Properties predicted by machine learning for real and hypothetical materials (not first-principles results):

With ML-r²SCAN with HSE06 band edges, we obtain for an O self-interstitial (O_{i}) in triclinic TiGeWO6 [P1, No. 1] (in the growth that favours it most) (remark: further charges may be stable) a formation energy (EF = Eg/2) of 2.29 eV.